Approximate values from a learned model for known or invented materials:

[ML-r2SCAN+rVV10] TiAl(101)–HfN(001) (rock salt structure) interface (remark: this method failed a lab check): ideal work of separation (W_sep) = 2.71 J/m2
[ML-r2SCAN+rVV10] Pb(001) on SnO2-ended BaSnO3(001) (cubic perovskite structure) (remark: this method failed a lab check): ideal work of separation (W_sep) = 0.86 J/m2
[ML-r2SCAN+rVV10] Cu(111)–MgO(001) (rock salt structure) interface (remark: this method failed a lab check): ideal work of separation (W_sep) = 0.77 J/m2
[ML-r2SCAN+rVV10] Re(0001)–Co-terminated CoSi(111) (FeSi structure) interface (remark: this method failed a lab check): ideal work of separation (W_sep) = 4.33 J/m2